Estimated by a model fitted to DFT

At the estimated r2SCAN+rVV10 level, a Ni3Sn4(100)/NdCd(110) junction shows a work per unit area to separate the interface into two free surfaces of 2.63 J m⁻².